Approximate values from a learned model for possibly hypothetical materials (not simulated directly)

Sr4Cd3Bi [I4/mmm]; ML-DFT-PBEsol; phonon-limited resistivity at 300 K 44.7 μΩ cm
Nb3PdC (niobium palladium carbide) [Cmcm, orthorhombic]; ML-DFT-r2SCAN; phonon-limited resistivity at 300 K 75 μΩ cm
ScZr5N6 [C2/m]; ML-DFT-r2SCAN; phonon-limited resistivity at 300 K 16.3 μΩ cm
PrMnGa3 [Cmcm]; ML-DFT-r2SCAN; phonon-limited resistivity at 300 K 56 μΩ cm
NdIr2Mg intermetallic [Pmma, orthorhombic]; ML-DFT-PBEsol; phonon-limited resistivity at 300 K 37.2 μΩ cm
V8GaSi4 (vanadium gallium silicide) [C2/m, monoclinic]; ML-DFT-PBEsol; phonon-limited resistivity at 300 K 121 μΩ cm
WRh3 [P63/mmc]; ML-DFT-r2SCAN; phonon-limited resistivity at 300 K 20.7 μΩ cm
YCo2Ir2 intermetallic [I4/mmm, tetragonal]; ML-DFT-r2SCAN; phonon-limited resistivity at 300 K 35.9 μΩ cm
Pd3Si (palladium silicide) [Pmmn, orthorhombic]; ML-DFT-r2SCAN; phonon-limited resistivity at 300 K 12.5 μΩ cm
SrRhB3 (strontium rhodium boride) [I4mm, tetragonal]; ML-DFT-r2SCAN; phonon-limited resistivity at 300 K 34.7 μΩ cm
Ti3Mo5C3 (titanium molybdenum carbide) [P4/mmm, tetragonal]; ML-PBEsol+SOC; phonon-limited resistivity at 300 K 25.3 μΩ cm
Sc3Cr2Mn7 [C2]; ML-DFT-r2SCAN; phonon-limited resistivity at 300 K 117 μΩ cm
Sn3RhAu4 [P6/mmm]; ML-PBEsol+SOC; phonon-limited resistivity at 300 K 20.5 μΩ cm
ScPtNb4Au3 intermetallic [P4/nmm, tetragonal]; ML-DFT-r2SCAN; phonon-limited resistivity at 300 K 31.9 μΩ cm
CaMn3Pt2 intermetallic [P6/mmm, hexagonal]; ML-DFT-r2SCAN; phonon-limited resistivity at 300 K 32.1 μΩ cm
VB (vanadium monoboride) [I41/amd, tetragonal]; ML-DFT-r2SCAN; phonon-limited resistivity at 300 K 11.6 μΩ cm
Ti7ZnCd2C4 (titanium zinc cadmium carbide) [R-3m, rhombohedral]; ML-DFT-r2SCAN; phonon-limited resistivity at 300 K 24.8 μΩ cm
Nb4Br5 (niobium bromide) [I4/m, tetragonal]; ML-DFT-r2SCAN; phonon-limited resistivity at 300 K 163 μΩ cm
IrGa2 [P-3]; ML-DFT-r2SCAN; phonon-limited resistivity at 300 K 38.0 μΩ cm
Sc5Al8Fe5Ni4 [Pbam]; ML-DFT-r2SCAN; phonon-limited resistivity at 300 K 83 μΩ cm
SrC6F [P-6m2, hexagonal]; ML-DFT-PBEsol; phonon-limited resistivity at 300 K 6.8 μΩ cm
Pt3CuZn4 intermetallic [I4/mmm, tetragonal]; ML-DFT-r2SCAN; phonon-limited resistivity at 300 K 4.8 μΩ cm
Sc6NiPt5 intermetallic [Cmmm, orthorhombic]; ML-DFT-PBEsol; phonon-limited resistivity at 300 K 14.2 μΩ cm
TiNbN2 (titanium niobium nitride) [R-3m, rhombohedral]; ML-PBEsol+SOC; phonon-limited resistivity at 300 K 19.3 μΩ cm
Ba3La4O12 (barium lanthanum oxide) [Im-3m, cubic]; ML-DFT-r2SCAN; phonon-limited resistivity at 300 K 87 μΩ cm
Fe2In intermetallic [Cmcm, orthorhombic]; ML-DFT-r2SCAN; phonon-limited resistivity at 300 K 15.9 μΩ cm
CuFe6Cr2Te6 (copper iron chromium telluride) [P-1, triclinic]; ML-DFT-r2SCAN; phonon-limited resistivity at 300 K 140 μΩ cm
Tb3Cu4Sn2Fe2 intermetallic [Immm, orthorhombic]; ML-DFT-r2SCAN; phonon-limited resistivity at 300 K 73 μΩ cm
V5Ru2Rh [I-42m]; ML-PBEsol+SOC; phonon-limited resistivity at 300 K 43.1 μΩ cm
NbWMo2B4 (niobium tungsten molybdenum boride) [Amm2, orthorhombic]; ML-DFT-r2SCAN; phonon-limited resistivity at 300 K 17.2 μΩ cm
Hf7TaN8 (hafnium tantalum nitride) [Fm-3m, cubic]; ML-DFT-r2SCAN; phonon-limited resistivity at 300 K 24.4 μΩ cm
Hf5Si3N [P63/mcm, hexagonal]; ML-DFT-PBEsol; phonon-limited resistivity at 300 K 61 μΩ cm